Surrogate-model predictions for real and hypothetical materials (not simulated directly).

[ML-r²SCAN+U] NiAgPSO7 (space group C2/c): shear modulus = 31 GPa
[ML-r²SCAN with hybrid band edges] 4H-SiC–amorphous Tm0.8Ta0.2O1.7 interface (remark: a learned potential made the glass; this method failed a lab check; 4f levels left out): electron barrier = 0.3 eV
[ML-r2SCAN meta-GGA] Li2Rh3As (space group P-3m1): resistivity at 300 K = 7 μΩ cm
[ML-r2SCAN meta-GGA] CuThO2 (space group C2/m), (20-1) surface: surface energy = 0.8 J/m²